Approximate values from a learned model (not simulated directly):

We ran ML-HSE06 hybrid DFT on SrSO4 (Pnma) and found that its refractive index anisotropy (Δn) is 0.025.
When Rb<sub>3</sub>ZnCl<sub>5</sub> (I4/mcm, #140) is calculated with ML-r²SCAN and r²SCAN+rVV10, the refractive index anisotropy (Δn) is 0.006.
When Ra<sub>4</sub>BaO<sub>5</sub> (P1, #1) is calculated with ML-r2SCAN meta-GGA, the refractive index anisotropy (Δn) is 0.009.
We ran ML-r2SCAN meta-GGA on Cu<sub>3</sub>SnP<sub>7</sub> (P2<sub>1</sub>/m, #11) and found that its refractive index anisotropy (Δn) is 0.179.